Machine-learning estimates, not calculations

With estimated r2SCAN+rVV10, we obtain for RuSi(100) on SrCaSi(100) an interface separation energy of 1.9 J m-2.